# Values estimated by a neural network for known or invented materials (not simulated directly)

With ML-DFT-r2SCAN, we obtain for OsRe4C [Pmm2, no. 25] a B_0 of 367 GPa. Calculations on dilute-limit Ti incorporation in body-centered cubic vanadium with ML-DFT-r2SCAN yield a ΔH_sol (elemental solute reference) of 0.4 eV. With ML-DFT (LDA), we obtain for AgCu6ScCa [P1, no. 1] a shear modulus G of 42 GPa. With ML-r2SCAN+rVV10 with HSE06 band edges, we obtain for a K(100) [Im-3m] contact on GaP(110) [F-43m] (remark: this method failed a lab check) a Φ_Bn of 1.0 eV. With ML-DFT-PBEsol, we obtain for AlTi2Sc4N7 [P6_3/mmc, no. 194] a shear modulus G of 171 GPa. Calculations on Cs2FrI3 [C2/m, no. 12] with ML-r2SCAN+rVV10 yield a conduction-band effective mass of 0.4 mₑ. Calculations on the GaP–Al0.25Ga0.75As0.625P0.375 heterointerface, pseudomorphic on AlAs0.25P0.75(001) with ML-HSE06 + spin-orbit coupling (remark: this method failed a lab check) yield a VBO (first layer − the second layer) of -0.2 eV. With ML-DFT-r2SCAN, we obtain for Rb2Al2O7H6 [Aea2, no. 41] a shear modulus G of 14 GPa.